Estimates, from a fitted model

ML-estimated atomic volume Ω [Å³]
Cs5F24Sb3Sn2 | 18.6
Cs0.21Rb1.79SnCu3F12 | 15.4
LiO4Rb2Sb | 17.0
Ba4.8Ca0.2Gd8Mn4O21 | 15.0
C4GeTa6 | 12.6
As2Ca3O14Pb3Te | 14.9
BrC10H10NO | 10.6
lutetium praseodymium vanadium oxide (Lu0.6Pr0.4VO4) | 13.7
ClGeI | 30
SrC6Te5Br2H4 | 21
Ca5ClCo5O13 [#194] | 12.4
CN6Sc2Si4 | 10.8
cobalt silicide (Co2Si3) | 12.1
Bi2Te2CrO10 | 12.9
B12I12K2O8Se17 | 27
Fe6Ni3O26P2W3 | 11.2
intermetallic Na2Cd0.6Sn0.4Pb [#216] | 27
CaMgO8S2 | 12.2
intermetallic Al5Au3 | 17.5
PH8CNO3 | 8.5
Fe6Ge6Pd | 13.5
intermetallic Pd3Ga6.3Zr0.7 | 15.7
GdS2Si2 | 20
Dy2O3Si2 | 15.7